Formula, Symmetry, Functional, Shear modulus μ [GPa]
ThCuIn, F-43m, ML-DFT-PBEsol, 44
Na2Ca2MgScPb2, P4/nmm, ML-DFT-r2SCAN, 20
Ti₄GaSi₇, Pmm2, ML-DFT-r2SCAN, 112
YSi7, Cmcm, ML-DFT-r2SCAN, 52